## Ti3As2 in Pnma, (100) surface
ML-r²SCAN results
scalar surface stress ½ Tr f (positive if tensile): 0.63 N/m

## PrNi2Ga in Pmma, (100) surface
ML-r²SCAN results
scalar surface stress ½ Tr f (positive if tensile): 1.32 N/m

## (111)-oriented europium diselenide surface in P4/nmm
ML-r²SCAN results
scalar surface stress ½ Tr f (positive if tensile): 0.91 N/m

## Bi2Se2S in Immm, (010) surface
ML-r2SCAN+rVV10 results
scalar surface stress ½ Tr f (positive if tensile): 0.14 N/m